Ti5Zn12Cu4 (P4/m)
functional: ML-r2SCAN
formation energy: -0.17 eV/atom

amorphous germanium-silicon-antimony-selenium (6 at.% Ge, 8 at.% Si, 23 at.% Sb and 63 at.% Se)
functional: ML-HSE06
remark: a learned potential made the glass
predicted gap without tail states: 2.23 eV